These calculated values have been blurred a little, so none is exact.

With approximate r²SCAN with HSE06 band edges, the hole Schottky barrier for TiGe2 on SiGe(001) is about 0.06 eV.
Here the hole Schottky barrier for the AuSn–CdS (10-10) interface (remark: this method failed its lab check) is given by approximate r²SCAN with HSE06 band edges as 2.30 eV.
As for Sc5Si3 on Si(001), with segregated Bi (remark: this method failed its lab check), the hole Schottky barrier with approximate r²SCAN with HSE06 band edges comes out at about 0.5 eV.
The table lists the approximate r²SCAN with HSE06 band edges hole Schottky barrier for the Hf–AlAs (001) interface (remark: this method failed a lab check: a barrier's change between two contacts on one III–V crystal; this method failed a lab check: a barrier's change between two nitrides or other such compounds on Si or Ge) as about 1.04 eV.
For the hole Schottky barrier for the Pt2Ga3–GaN (10-10) interface (remark: this method failed its lab check), the approximate r²SCAN with HSE06 band edges value is 1.86 eV.
Density functional theory with approximate r²SCAN with HSE06 band edges puts the hole Schottky barrier for ZrNi3 on AlN(0001) (remark: this method failed its lab check) at 2.88 eV.
Evaluating the hole Schottky barrier for Pm-3m ScPt(110) on I41/amd Mg2NF(101) (remark: this method failed a lab check: a barrier's change between two metals on one substrate) with approximate r²SCAN+rVV10 with HSE06 band edges gives about 2.2 eV.
Turning to the ThNi2 (0001)/Cs2PbCl6 (111) interface (remark: this method failed a lab check: a barrier's change between two metals on one substrate), the approximate r²SCAN+rVV10 with HSE06 band edges hole Schottky barrier amounts to about 3.58 eV.
Here the ΔEv (barrier for holes) for the a-CaMgO2/GaN insulator-semiconductor interface (remark: a learned potential made the glass) is given by approximate r²SCAN with hybrid band edges as 2.0 eV.
For a crystalline V3TiN4/a-ZrO2 stack, with 7 interfacial O atoms per nm² (remark: a learned potential made the glass; doubtful), the approximate r²SCAN with HSE06 band edges hole Schottky barrier is about 3.72 eV.
The approximate r²SCAN with HSE06 band edges data give the hole Schottky barrier for the Nb–ZnO (000-1) interface (remark: this method failed its lab check) as about 2.7 eV.
